formula; method; remark; electron barrier [eV]
Pbcn Mo2C(010) on Pnma SrCO3(001); ML-r²SCAN+rVV10 with HSE06 band edges; this method failed a lab check; 1.56
PtTe2(0001) [P-3m1] deposited on Th3Sb4(110) [I-43d]; ML-r²SCAN+rVV10 with HSE06 band edges; this method failed a lab check; -0.18
TiSi2(010) [Fddd] deposited on BiOF(001) [P4/nmm]; ML-r²SCAN+rVV10 with HSE06 band edges; this method failed a lab check; 0.36
Fm-3m ZrB12(110) on Fm-3m PbTe(110); ML-r²SCAN+rVV10 with HSE06 band edges; this method failed a lab check; -0.22
Im-3m W(100) on R-3 CaPdF6(11-20); ML-r²SCAN+rVV10 with HSE06 band edges; this method failed a lab check; 0.80
Fm-3m Al(111) on I4/mmm Ba2PbO4(001); ML-r²SCAN+rVV10 with HSE06 band edges; this method failed a lab check; -0.17
PdGa(111) [P2_13] deposited on LaGaO3(100) [Pnma]; ML-r²SCAN+rVV10 with HSE06 band edges; this method failed a lab check; 2.05
TiW(100) [Fd-3m] [bcc (100)] deposited on ZnSiN2(010) [Pna2_1], coincidence cell 2; ML-r²SCAN+rVV10 with HSE06 band edges; this method failed a lab check; 2.03